Machine-learning estimates, not calculations

formula	theory	interfacial work of separation [J/m2]
I4/mmm Pt2Si(100) on Im-3m Ta(100)	ML-r2SCAN+rVV10	4.52